| Compound | Space group | Method | Bulk modulus B [GPa] |
|---|---|---|---|
| Co<sub>2</sub>Cr<sub>10</sub>Mn<sub>4</sub>YO<sub>16</sub> | I-4, tetragonal | ML-r2SCAN+U | 154 |
| CrMn<sub>2</sub>Si | Fm-3m, cubic | ML-DFT (r2SCAN) | 114 |